Properties predicted by machine learning for possibly hypothetical materials:

Formula  Symmetry  Method  Remark  Result
OsTa on amorphous HfO2  -  ML-r2SCAN  a learned potential made the glass; this method failed a lab check  effective work function 3.91 eV
monoclinic Li19As9H6Ir2O39  Cm, #8  ML-r2SCAN  -  electronic permittivity by r2SCAN 2.98
hexagonal Cr2Al2MgCaS8  P63/m, #176  ML-r2SCAN  -  formation energy -1.36 eV per atom
monoclinic BeTl2SiS4  P21/m, #11  ML-HSE06  -  predicted band gap 2.42 eV
triclinic FeSeI7  P1, #1  ML-HSE06  -  predicted band gap 1.92 eV
tetragonal ZnSrBaTeO6  P42/nnm, #134  ML-r²SCAN+rVV10  -  shear modulus 70 GPa
triclinic ZrCa16Ge15O48(010) surface  P-1, #2  ML-r2SCAN  -  surface energy 1.33 J/m²
rhombohedral Ac4Sr2O5S3(0001) surface  R-3m, #166  ML-r²SCAN+rVV10  -  ionization potential 4.68 eV